Estimated by a model fitted to DFT

compound, theory, remark, work of separation W_sep [J/m2]
I4/mmm VNi₃(001) on Im3̄m Nb(100), estimated r2SCAN+rVV10, -, 4.41
R3̄m TlSbTe₂(101̄4) on I4/mmm SnF₄(001), estimated r2SCAN+rVV10, -, 0.26
Fm3̄m PrH₂(110) on P3̄m1 Co₂AlSi₂(011̄1), estimated r2SCAN+rVV10, -, 2.13
Sr(001)–MnP-type IrSi(011) interface, estimated r2SCAN+rVV10, "this method has passed no lab check, and failed one on pairs that react", 2.24
Pm3̄m TiRu(111) on P6₃/mmc Re(0001), estimated r2SCAN+rVV10, -, 4.75
R3̄m Bi(0001) on P4/mbm YB₄(100), estimated r2SCAN+rVV10, -, 1.48
P4̄3m Cu₃VSe₄(100) on Fm3̄m AgCl(100), estimated r2SCAN+rVV10, -, 0.85
P3̄m1 Sc₂C(0001) on P6₃/mmc Lu(101̄1), estimated r2SCAN+rVV10, -, 2.35
Im3̄m Fe(110) on Fd3̄m NdPt₂(110), estimated r2SCAN+rVV10, -, 3.33
Fm3̄m Co(111) on R3̄c NaNO₃(0001), estimated r2SCAN+rVV10, this method failed a lab check: work of separation, 1.49
I4122 CdAs2(100) on Pnma SnSe(100), estimated r2SCAN+rVV10, -, 0.59
P3̄m1 PtTe₂(0001) on R3̄m Th₃N₄(0001), estimated r2SCAN+rVV10, this method failed a lab check: work of separation, 0.74
I-42d MgSiAs2(110) on I-42d AgGaSe2(110), estimated r2SCAN+rVV10, -, 1.25
Pbcn W₂C(010) on Pm3̄m NdZn(110), estimated r2SCAN+rVV10, -, 3.59
Pbcm PbO(100) on R3m Sb₂TeSe₂(0001), estimated r2SCAN+rVV10, -, 0.31
R3̄m Bi₄Se₃(0001) on P6₃mc CdSe(112̄0), estimated r2SCAN+rVV10, this method failed a lab check: work of separation, 0.28
Cmcm ScSi(010) on P6₃/mmc Cr₂AlC(101̄0), estimated r2SCAN+rVV10, -, 1.81
Im-3m V(110) on Pmmm KAuO2(001), estimated r2SCAN+rVV10, this method failed a lab check: work of separation, 0.32
Fm-3m DyH2(110) on Cmcm TaB(001), estimated r2SCAN+rVV10, -, 2.62
P-62m Pd2Si(10-10) on Fm-3m Pb(111), estimated r2SCAN+rVV10, -, 1.96
Pm3̄m ScPt₃(111) on P6/mmm YCo₅(0001), estimated r2SCAN+rVV10, -, 4.01
Fd3̄m HfMo₂(110) on I4₁/a BaMoO₄(112), estimated r2SCAN+rVV10, this method failed a lab check: work of separation, 1.75
Pm3̄m NdCd(110) on P4/nmm LaCuOS(001), estimated r2SCAN+rVV10, this method failed a lab check: work of separation, 2.16
Pm3̄m YZn(110) on P4/mmm BaNb₇O₉(001), estimated r2SCAN+rVV10, -, 1.78
Fd-3m Ge(110) on I4/mmm SnF4(001), estimated r2SCAN+rVV10, -, 0.47
Pm3̄m ScPd₃(100) on Pm3̄m TbHg(100), estimated r2SCAN+rVV10, -, 3.37
I4/mcm CuAl₂(101) on I4/mmm Tb₂O₂Te(102), estimated r2SCAN+rVV10, this method failed a lab check: work of separation, 1.16
P6₂22 NbGe₂(101̄1) on Pnma SrCaGe(001), estimated r2SCAN+rVV10, this method failed a lab check: work of separation, 1.7
P-6m2 MoP(0001) on Im-3m Nb(100), estimated r2SCAN+rVV10, -, 4.9
P4₂/mnm TaO₂(100) on P3₁21 AlPO₄(101̄0), estimated r2SCAN+rVV10, this method failed a lab check: work of separation, 1.39
P4/mbm KAlF4(001) on I4/mmm Sr4As2O(001), estimated r2SCAN+rVV10, -, 0.49
P-6m2 NbN(10-11) on F-43m AlAs(110), estimated r2SCAN+rVV10, this method failed a lab check: work of separation, 2.32